- Ag5 Nb3 (P2_1/m): ML-DFT (r2SCAN) total DOS at the Fermi energy calculated with SOC 0.494 per eV per atom
- Ni4Au5Ba (P4/mmm): ML-DFT (r2SCAN) total DOS at the Fermi energy calculated with SOC 0.67 per eV per atom
- Ge3 Ir4 La2 Sc1 (P-4m2): ML-DFT (r2SCAN) total DOS at the Fermi energy calculated with SOC 0.515 per eV per atom
- Ba1 Pd1 Sb1 (Pnma): ML-DFT (r2SCAN) total DOS at the Fermi energy calculated with SOC 0.629 per eV per atom